Estimates, from a fitted model

compound | ML-estimated bandgap [electron volts]
Cu2TiO4, 2.01
ZrNF, 3.14
K2La0.6Tb1.4Sb2S9, 1.90
In$_{2}$Ni$_{2}$HgTe$_{4}$S$_{2}$, 0.66
Zn$_{0.2}$Cd$_{0.8}$GeO$_{3}$, 3.87
Al$_{2}$Cd$_{0.99}$Ba$_{0.01}$Se$_{4}$, 3.06
Ba$_{2}$PBr, 1.81
NbSeN, 0.97
SrMgBiCl (No. 129), 1.07
YbVO$_{3.6}$Si$_{0.4}$, 2.07
SrV$_{2}$SeO$_{8}$, 2.44
Er$_{2}$Te$_{0.45}$S$_{2.55}$, 2.19
Cs2Pr2BeCd2Se7, 2.47
Al$_{3.66}$In$_{0.34}$Sb$_{3}$As, 1.53
Sm4S3O4, 2.61
Mg$_{1.34}$Cd$_{1.66}$P$_{2}$, 1.34
Sn$_{0.2}$Ge$_{0.8}$Se, 1.01
B$_{2}$PSb, 1.73
Li0.7Ag0.3AlSe2, 3.29
S$_{12}$PO$_{20}$, 3.20
Na2Ga6Se7S4, 2.99
Al0.08Ga0.92P, 2.27
Y$_{2}$Co$_{2}$Se$_{2}$O$_{3}$, 1.42
Pb0.4Sn0.88O0.12Te0.6, 0.34